Output of a DFT surrogate (not calculations):

Ca₃AlTi₂Pt₃O₁₄F [P-1] was studied in ML-HSE06, where its estimated electronic band gap equals 3.10 eV. Within ML-HSE06, Cs₃InSe₂ [Immm] is found to have an estimated electronic band gap of 1.93 eV. Within ML-HSE06+D3, Fr₂(NO₂)Br [Amm2] is found to have an estimated electronic band gap of 4.31 eV. Within ML-GW (G0W0@r²SCAN), Ca₃Ta₁₀In₃C₃N₂₁ [P-1] is found to have an estimated electronic band gap of 1.54 eV.